Approximate values: calculated results with some random noise added.

For the ΔE_m for migration in the (0 0 1) plane of migration of the Al_Si–V_Si pair in 4H-silicon carbide (P63mc, -1 charge state, unpaired electrons: 2), approximate r2SCAN yields 5.17 eV.
Checked the approximate HSE06 impurity energy in bulk germanium relative to bulk silicon for Be in place of Ge or Si at the interface of Ge on Si(111) (1.95×10¹⁴ per cm²) and got -1.43 eV.
Here the E_F − E_v at the interface for the InGaAs2 (001)–LaNi3 interface (remark: this method failed its lab check) is given by approximate r²SCAN with HSE06 band edges as 0.92 eV.
The predicted ΔE_seg (In0.5Al0.5As bulk → interface) for interfacial As-site Bi in the In0.5Al0.5As/In0.5Ga0.5As(001) heterostructure (areal density 0.72 × 10¹⁴ cm⁻²), using approximate r2SCAN, is about -0.2 eV.
